Output of a DFT surrogate

ML-HSE06 with spin–orbit coupling predicts that the Ga0.5625Al0.4375As–Al0.9375In0.0625As heterointerface (substrate: Ge(110)) (remark: this method failed a lab check) has a hole barrier from the first layer into the second of 0.25 eV.

ML-HSE06 with spin–orbit coupling predicts that the GaSb0.8125As0.1875–In0.6875Al0.3125As0.1875Sb0.8125 heterointerface (substrate: GaSb(001)) (remark: this method failed a lab check) has a hole barrier from the first layer into the second of 0.02 eV.

ML-HSE06 with spin–orbit coupling predicts that GaN/In0.1875Al0.1875Ga0.625N on AlN(0001) (remark: this method failed a lab check) has a hole barrier from the first layer into the second of -0.13 eV.

ML-HSE06 with spin–orbit coupling predicts that the Ga0.375In0.625As–InP heterointerface (substrate: GaSb(001)) (remark: this method failed a lab check) has a hole barrier from the first layer into the second of 0.35 eV.